Tl2ReCl6 [Fm-3m, no. 225] was studied in ML-r2SCAN+rVV10, where its estimated minimum direct energy gap equals 1.77 eV.

Ti2Mn7Zn6Pd29 [Imm2, no. 44] was studied in ML-DFT (r2SCAN), where its small-sphere absorption in water over the 700–1350 nm range equals 4.00 μm²/μm³.